Output of a DFT surrogate (not calculations).

triclinic Ba2ZrN3 (space group P-1) was studied in ML-r2SCAN meta-GGA, where its static dielectric constant equals 20.8.
rhombohedral Pd2FeNbO6 (space group R3) was studied in ML-r2SCAN+U and HSE06, where its static dielectric constant equals 27.6.
trigonal CdSnIrO6 (space group P312) was studied in ML-r2SCAN meta-GGA, where its static dielectric constant equals 18.4.
orthorhombic PtMnO(TiO3) (space group Pnma) was studied in ML-r2SCAN+U and HSE06, where its static dielectric constant equals 25.5.
Within ML-r2SCAN and r2SCAN+rVV10, monoclinic Tl3CePu2S6 (space group C2/m) is found to have a static dielectric constant of 19.9.
AcFe2SbF8 (space group Pbcn) was studied in ML-r2SCAN+U and HSE06, where its static dielectric constant equals 13.9.
tetragonal ordered Na0.5Li0.5Sb3O8 (space group I4/mmm) was studied in ML-r2SCANh, where its static dielectric constant equals 12.7.
trigonal Pt3P2O6S2 (space group P-3m1) was studied in ML-r2SCAN and r2SCAN+rVV10, where its static dielectric constant equals 5.99.
Ca3Ga2Si3O12 garnet was studied in ML-r2SCAN meta-GGA, where its static dielectric constant equals 9.4.
trigonal PrAlTeO6 (space group P-31c) was studied in ML-r2SCAN meta-GGA, where its static dielectric constant equals 12.4.
Bi2Al4O9 (space group Pbam) was studied in ML-HSE06 hybrid DFT, where its static dielectric constant equals 12.3.
Within ML-r2SCAN and PBEsol+U, cubic UFe4S12 (space group Im-3) is found to have a static dielectric constant of 29.6.
tetragonal NbNi3MoO9 (space group P4) was studied in ML-r2SCAN+U, with HSE06's ε∞, where its static dielectric constant equals 23.5.
K6MgCl8 (space group P63/mmc) was studied in ML-r2SCAN and r2SCAN+rVV10, where its static dielectric constant equals 4.97.
monoclinic BaHgO2 (space group Cm) was studied in ML-r2SCAN meta-GGA, where its static dielectric constant equals 9.0.
Within ML-r2SCAN+U and HSE06, tetragonal FeRhTeO6 (space group P42nm) is found to have a static dielectric constant of 12.9.
tetragonal Mg3GeTe4 (space group I-42m) was studied in ML-r2SCAN and r2SCAN+rVV10, where its static dielectric constant equals 11.8.
Within ML-r2SCAN meta-GGA, monoclinic C5H10Br2O2 (space group P21/c) is found to have a static dielectric constant of 3.93.
Within ML-HSE06+D3, rhombohedral AlO (aluminium monoxide) (space group R3m) is found to have a static dielectric constant of 6.7.
Within ML-r2SCAN+U and HSE06, orthorhombic CaCrF5 (space group P212121) is found to have a static dielectric constant of 5.89.
Within ML-r2SCAN meta-GGA, cubic RbIn5S8 (space group F-43m) is found to have a static dielectric constant of 14.4.
triclinic C12H18N4NiO3 (space group P-1) was studied in ML-r2SCAN+U, with HSE06's ε∞, where its static dielectric constant equals 3.71.
orthorhombic CaGe2O5 (space group Pbam) was studied in ML-r2SCAN meta-GGA, where its static dielectric constant equals 10.5.
orthorhombic Y2Bi2Ti3O12 (space group Fmm2) was studied in ML-r2SCAN meta-GGA, where its static dielectric constant equals 84.
rhombohedral La4Ge3S12 (space group R3c) was studied in ML-r2SCAN meta-GGA, where its static dielectric constant equals 19.0.
Within ML-r2SCAN meta-GGA, hexagonal Cs2SiI6 (space group P63mc) is found to have a static dielectric constant of 7.5.
Ga2CuRe10O26 (space group Cm) was studied in ML-r2SCAN+U and HSE06, where its static dielectric constant equals 16.0.
monoclinic CaN (space group C2/m) was studied in ML-r2SCAN and HSE06, where its static dielectric constant equals 12.6.
Within ML-HSE06 hybrid DFT, tetragonal LuAsO4 (lutetium arsenate) (space group I41md) is found to have a static dielectric constant of 20.1.
Within ML-r2SCAN and r2SCAN+rVV10, tetragonal ZnGa2O4 (zinc gallate) (space group I-4) is found to have a static dielectric constant of 7.6.
trigonal LaGeAsO6 (space group P312) was studied in ML-r2SCAN meta-GGA, where its static dielectric constant equals 14.5.
monoclinic PtScF6 (space group C2/c) was studied in ML-r2SCAN and HSE06, where its static dielectric constant equals 6.41.